ML-r2SCAN+rVV10 gives orthorhombic TaSbO4 (Pbcn) a formation energy from the elements of -2.43 eV atom⁻¹.
ML-r2SCAN+rVV10 predicts that tetragonal Ta2WO7 (P4/nmm) has a formation energy from the elements of -2.72 eV atom⁻¹.
ML-r2SCAN+U gives hexagonal KScMo3O8 (P63mc) a formation energy from the elements of -2.36 eV atom⁻¹.
ML-r2SCAN predicts that cubic Sr8AgZn2 (Pm-3) has a formation energy from the elements of -0.06 eV atom⁻¹.